- monoclinic Sn(PO4)F in C2/c: ML-r2SCAN meta-GGA zero-point energy 87 meV atom⁻¹
- rhombohedral Ba9Ag3TeAs3O21 in R-3c: ML-r2SCAN meta-GGA zero-point energy 52.5 meV atom⁻¹
- orthorhombic Y3BiO7 in Cmcm: ML-r2SCAN meta-GGA zero-point energy 59.2 meV atom⁻¹
- cubic BNb4S8 in F-43m: ML-r2SCAN meta-GGA zero-point energy 51.6 meV atom⁻¹
- GeS2 in P-3m1: ML-r2SCAN+rVV10 zero-point energy 42.3 meV atom⁻¹
- Zr3Nb2C5 in R-3m: ML-r2SCAN meta-GGA zero-point energy 69.7 meV atom⁻¹
- hexagonal Tl3Ca2I9 in P6_3/mmc: ML-r2SCAN+U+rVV10 zero-point energy 14.0 meV atom⁻¹
- monoclinic Co2(AsO4)Cl in P2_1/m: ML-r2SCAN+U zero-point energy 64.0 meV atom⁻¹